Estimates for ideal, clean interfaces

Crystal & Method & Remark & Result \\
\hline
InF$_3$(10$\bar{1}$4) covered by NdRhO$_3$(100) & ML-r²SCAN+rVV10 & - & separation work 2.4 J/m2 \\
NbSi$_2$(0001) covered by PdTe$_2$(0001) & ML-r²SCAN+rVV10 & - & separation work 1.59 J/m2 \\
Ti-terminated Ti$_3$AlC$_2$(0001)–Y(0001) interface & ML-r²SCAN+rVV10 & this method has passed no lab check, and failed one on pairs that react & ideal work of separation (W$_{sep}$) 3.04 J/m2 \\
Fm-3m HfN(100) on Ia-3 AgSbF6(100) & ML-r²SCAN+rVV10 & this method failed a lab check: work of separation & separation work 4.37 J/m2 \\
Bi$_2$Te$_3$(0001) covered by NiTiO$_3$(0001) & ML-r²SCAN+rVV10 & - & separation work 0.55 J/m2 \\
Y$_5$Si$_3$(10$\bar{1}$0) covered by ScNi$_2$(111) & ML-r²SCAN+rVV10 & - & separation work 3.49 J/m2 \\
P-3m1 Co2AlSi2(0001) on R-3m As(0001) & ML-r²SCAN+rVV10 & - & separation work 0.78 J/m2 \\
Si$_3$Ge(112) [diamond structure (110)] covered by Zr(0001) & ML-r²SCAN+rVV10 & this method failed a lab check: work of separation & separation work 3.6 J/m2 \\
P6322 Ni3N(0001) on P6/mmm NbB2(0001) & ML-r²SCAN+rVV10 & - & separation work 5.42 J/m2 \\
P4/mmm TaRu(110) on Fd-3m LaMg2(100) & ML-r²SCAN+rVV10 & - & separation work 2.74 J/m2 \\
InF$_3$(10$\bar{1}$4) covered by ScNiSb(110) & ML-r²SCAN+rVV10 & - & separation work 2.32 J/m2 \\
Ge(100) covered by BaHCl(001) & ML-r²SCAN+rVV10 & - & separation work 0.37 J/m2 \\